Surrogate-model predictions

Calculations on F substituting for O neighboring Re substituting for Hf in ferroelectric orthorhombic HfO₂ with surrogate HSE06 yield a binding energy (positive if they attract) (F_O(+1) + Re_Hf(+1) → F_O–Re_Hf(+2)) of -0.22 eV.